Properties predicted by machine learning for possibly hypothetical materials (not calculations):

We ran ML-r2SCAN on rhombohedral Os3S8 (space group R-3, #148) and found that its modulus of elasticity in shear is 92 GPa.

When triclinic Zn9Mn5Mg6N15 (space group P1, #1) is calculated with ML-r2SCAN, the hole mass is 2.31 m0.

We ran ML-r2SCAN+rVV10 on MgMo2N4H2 (space group P1) and found that its me* is 0.71 m0.

When Ti5Co6In (space group P-3m1) is calculated with ML-r2SCAN, the modulus of elasticity in shear is 92 GPa.

We ran ML-r2SCAN on a NbRh/zinc oxide (0001) stack and found that its interfacial energy is -1.21 J/m^2.

We ran ML-r2SCAN on the (101) facet of monoclinic LiAl4O8H3 (space group Pm, #6) and found that its surface formation energy is 1.09 J/m^2.

When tetragonal WCaS4 (space group I41/a, #88) is calculated with ML-HSE06+D3, the estimated band gap Eg is 1.97 eV.

When ZnCd3Cu8Ge4O16 (space group I-42m) is calculated with ML-r2SCAN+rVV10, the incompressibility is 102 GPa.